orthorhombic Nb3CuF18 in Aem2, niobium antisite on the fluorine site, at the chemical potential limit most favorable to the defect by ML-r2SCAN with HSE06 band edges (remark: further charges may be stable) -> defect formation energy E^f for a mid-gap Fermi level 3.09 eV
tetragonal AlGaHf2 (110) surface in I41md by ML-r2SCAN -> surface formation energy 1.82 J m-2
cubic Ni2MgCaH6 in Fm-3m by ML-PBEsol -> bulk resistivity at room temperature 4.31 μΩ cm
cubic Rh8AgZn3Ti6 in Fm-3m by ML-r2SCAN -> predicted band gap Eg 0.00 eV
orthorhombic InZnON in Pca21 by ML-r2SCAN -> mean κ_lat at 300 K with no phonon–isotope scattering (r2SCAN phonon BTE) 27.2 W/mK
La7Al6Ni7Pd2 in Pm-3m by ML-HSE06 -> predicted band gap Eg 0.00 eV
monoclinic Y6P5Se in C2/m, interchange of one Y atom and one Se atom, charge: 0 by ML-r2SCAN -> energy cost of swapping two nearby atoms 7.77 eV
cubic gallium arsenide (110) on a rhombohedral Bi2GeTe4(0001) substrate by ML-r2SCAN+rVV10 with HSE06 band edges -> valence band offset of GaAs with respect to Bi2GeTe4 0.18 eV
silver(001)/strontium stannate (001) stack by ML-r2SCAN+rVV10 with HSE06 band edges -> n-type barrier height 0.44 eV
orthorhombic LaMgSi3Tc2Ni2 in Pmmm by ML-r2SCAN -> modulus of rigidity 74 GPa
triclinic Al11Mn4 in P-1 by ML-PBEsol -> predicted band gap Eg 0.00 eV
AgNbO4 in P-1, Cl on O's site by ML-r2SCAN with HSE06 band edges (remark: further charges may be stable) -> (0/1−) charge transition level above the VBM 1.65 eV
monoclinic BiSb2S5 (11-1) surface in C2/m by an ML model of the study of adsorption in HSE06+D4 (starting from r2SCAN+rVV10's structures) -> energy of adsorption of hydrogen from D4-corrected HSE06 0.54 eV
In0.5Ga0.5P/Al0.875Ga0.125As0.875P0.125 on InP(001) by ML-HSE06 with spin–orbit coupling (remark: this method failed a lab check) -> valence band offset of In0.5Ga0.5P with respect to Al0.875Ga0.125As0.875P0.125 0.07 eV
AuPb2 on ZnO(000-1) by ML-r2SCAN -> specific interfacial energy 0.92 J m-2
tetragonal U2KO6 (121) surface in P4/m by ML-r2SCAN -> E_vac − E_VBM 4.59 eV
monoclinic LuRbGeS3 in P21/m by ML-HSE06 -> predicted band gap Eg 1.76 eV
orthorhombic NaCsSe in Pnma, sodium self-interstitial by ML-HSE06 (remark: further charges may be stable) -> (1+/0) charge transition level above the VBM 3.08 eV
Zn-doped Pt at 850 K by ML-r2SCAN -> segregation free energy at grain boundaries (ΔF_seg) 0.02 eV
interface between LaIr2 and SiGe(110) by ML-r2SCAN with HSE06 band edges (remark: this method failed a lab check) -> n-type barrier height 0.70 eV
monoclinic GeIrTe in P21 by ML-r2SCAN -> modulus of rigidity 86 GPa
tetragonal ZrGe2PtSe8 in I41/a, germanium monovacancy by ML-HSE06 (remark: further charges may be stable) -> (0/1−) charge transition level above the VBM 0.84 eV
monoclinic Mo4Ba7O19 in C2/m by ML-r2SCANh -> static dielectric constant 37.6
rhombohedral Hg6Ag2Cu in R32 by ML-r2SCAN+rVV10 -> predicted band gap Eg 0.00 eV